Predictions of a model fitted to DFT (not simulated directly):

With ML-r²SCAN, we obtain for CoNiPt₂ (space group Cmmm, no. 65) a Drude plasma energy ħΩ_p of 6.82 eV.